Estimates, from a fitted model

# ML-estimated dielectric constant; ML-estimated temperature of fusion [kelvin]; ML-estimated thermal conductivity [W/mK]; ML-estimated highest Raman-active frequency [wavenumbers]; ML-estimated Debye temperature θ_D [K]
Sr3MgO4: 13.3 2281 3.80 446 460
TbNbTiO6: 28.3 2015 2.11 864 481
YTaTiSe6: 39.4 1458 1.60 283 210
LiBaBiO3: 21.4 1238 1.11 649 245
Sr3ZnSb2O9: 17.1 1854 2.44 774 392
Cu6Ge6O24Ag12: 9.3 1080 1.41 780 235
monoclinic CaFe4O7 [C2/c, no. 15]: 16.4 1751 5.5 739 504
tetragonal Bi0.4Lu0.6VO4 [I4_1/amd, no. 141]: 20.3 1691 3.00 914 351
Ca2Ho0.8Nd0.2SbZr0.018O6.036: 16.9 2326 2.44 735 500
BiSbRuO6: 27.7 1400 4.71 714 373
Co4H6S4O15: 6.8 819 2.56 2308 416
SrCuMoO4: 10.1 1452 1.84 848 327
BaZn3CdSiSe7: 11.0 1332 0.64 430 219
DyAgMoWO8: 13.8 1356 1.60 930 295
Ca3Mn0.55Ni1.45O6: 13.4 1818 2.47 659 484
rhombohedral Na2CaSe2O6 [R-3m, no. 166]: 7.7 1001 1.86 804 350
Ca2EuPO6: 13.2 1884 3.87 975 462
EuEr3Pb2O8: 22.6 1970 2.26 642 316
Ga2BaO4: 11.2 1849 3.67 808 356
SrPt(PO4)2: 7.7 1315 3.18 1124 386
Dy2Cu2O5: 11.8 1975 3.30 678 382
La2Zr2SiO9: 18.2 2133 2.00 920 460
K2NdB3Au2O10: 7.9 1253 2.57 1239 299
cubic NaAgWO4 [Fd-3m, no. 227]: 8.0 971 1.16 891 231
Hg2Te2W2Se13: 27.4 827 0.67 301 155
BaMg2V2Te8: 16.4 1058 0.54 316 163
Ho2Cu2Si2O9: 9.3 1826 3.69 975 472
LuH4Cl3O11: 5.5 488 1.30 2128 273
Mg3TbRhO6: 11.6 2066 2.82 673 530
Ba0.604La0.387Ti0.909V0.101O2.97: 96 1960 1.70 808 452
Ce2SN2: 24.9 2083 5.7 566 362
BaS0.08O1.92: 13.9 1526 1.57 959 294